Calculated results with some random noise added

| compound | symmetry | system | method | remark | result |
|---|---|---|---|---|---|
| wurtzite AlN | - | Hf_Al-V_N complex | approximate HSE06 | Hf_Al–v_N(+4) may not be converged; at or just beyond a band edge in HSE06 | E_C − ε(+4/+3) 5.61 eV |
| bulk hexagonal BN | - | Al on B's site next to B on N's site | approximate HSE06 | Al_B–B_N(+4) may not be converged; Al_B–B_N(+3) may not be converged | +4/+3 transition level relative to the CBM (downward) 5.45 eV |
| o-HfO2 | Pca21 | F on O's site next to Sr on Hf's site | approximate HSE06 | the host may rearrange around F_O–Sr_Hf(+2); the host may rearrange around F_O–Sr_Hf(+1) | energy of the +2/+1 transition below the conduction band bottom 5.3 eV |
| 2H-WSe2 | P63/mmc | Re occupying one W site as a nearest neighbour of an interstitial H atom | approximate HSE06 | - | transition level below conduction band (+2/+1) 0.78 eV |
| zinc-blende CdTe | - | In on Cd's site next to a vacancy of Cd | approximate HSE06 | - | depth of the +1/-1 level below the CBM 1.28 eV |
| wurtzite ZnO | - | Sn at a Zn site | approximate HSE06 | at or just beyond a band edge in HSE06 | transition level below conduction band (+1/0) 0 eV |
| c-In2O3 | - | vacant O site beside Hf at an In site | approximate HSE06 | - | transition level below conduction band (+3/+2) -0.16 eV |
| bixbyite Y2O3 | - | nearest-neighbor pair of a Si atom occupying an Y site and Ge on the Y site | approximate HSE06 | - | E_C − ε(+2/0) 2.35 eV |
| 4H-SiC | - | nearest-neighbour pair of one B atom in place of a host C atom and Mg at a site normally held by Si | approximate HSE06 | B_C–Mg_Si(+3) can rearrange into a lower defect; B_C–Mg_Si can rearrange into a lower defect | energy of the +3/-1 transition below the conduction band bottom 2.71 eV |
| 2H-MoS2 | P63/mmc | missing molybdenum atom | approximate HSE06 | v_Mo(-3) may not be converged | transition level below conduction band (-2/-3) -0.36 eV |
| monoclinic Ga2O3 | - | F substituting for O and substitutional F on the O site side by side | approximate HSE06 | at or just beyond a band edge in HSE06 | transition level below conduction band (+2/0) -0.56 eV |
| HfSiO4 | I41/amd | substitutional aluminum on the silicon sublattice | approximate HSE06 | - | +1/0 transition level relative to the CBM (downward) 7.1 eV |
| monoclinic ZrO2 | P21/c | V_O-H_i complex | approximate HSE06 | - | CBM-referenced depth of ε(-1/-2) -0.16 eV |
| alpha-Al2O3 | - | nearest-neighbour pair of Zn at a site normally held by Al and a vacancy left by a missing Al atom | approximate HSE06 | Zn_Al–v_Al(+2) can rearrange into a lower defect; Zn_Al–v_Al(+1) can rearrange into a lower defect; Zn_Al–v_Al can rearrange into a lower defect | CBM-referenced depth of ε(+2/+1) 7.32 eV |